Crystal  Space group  Method  Remark  Result
amorphous Sn49Ga31Hf12Cu8 oxide  -  ML-r2SCAN+rVV10  a learned potential made the glass  formation energy -2.04 eV/atom
Mg3(SO4)2(TeO4)  I41/amd  ML-r2SCAN meta-GGA  -  formation energy -1.96 eV per atom